Ca2Ga4Pt4Pb5 (I-4) was studied in ML-r²SCAN, where its absorption cross section per unit volume of a small sphere in water from 700 to 1350 nm equals 4.20 μm²/μm³.